Estimates, from a fitted model

Each compound, then its ML-estimated volume modulus [GPa]
Eu$_3$B$_2$H$_{12}$, 32
MgSTe4, 28
CsPb$_3$Br$_7$, 14
AlGeSe$_3$ (No. 162), 40
LaO, 130
Cd$_4$Nb$_2$Te$_9$ (No. 165), 23
In(BrO$_3$)$_3$, 25
Sc$_{0.2}$Zr$_{0.3}$F$_{3.8}$, 13
ZnFe2(WO3)4, 170
ScO (No. 140), 170
CaP, 58
RbTi$_2$As$_{0.06}$P$_{2.94}$O$_{12}$, 69
WDy0.12Te1.88 (Pmn21), 44
SnCr$_2$C (No. 194), 150
LiTi$_{0.8}$Sr$_{0.2}$VO$_5$, 76
K$_{1.58}$Na$_{0.42}$MgC$_2$O$_6$, 55
Eu$_{0.92}$Ba$_{0.08}$O (No. 225), 100
LuFeSeO6, 140
SnIF, 21
Cs$_3$Rb$_2$Ga$_3$B$_2$H$_{20}$, 12
NaEuFe$_4$As$_4$, 56
KSn$_4$, 31
Si$_2$Pd, 140
V$_6$FeAs$_2$, 180
Ca3AsBr3F6, 33
Mg$_2$ZrO$_4$, 150
Mn$_{2.86}$Fe$_{0.5}$Si$_{0.14}$P$_{0.5}$, 130
RbNdCo$_3$B$_3$O$_{11}$, 130
Bi$_2$Co$_2$O$_7$, 130
Co$_2$VGe, 210
Ga13C2, 73
LaRu$_4$In$_{12}$, 90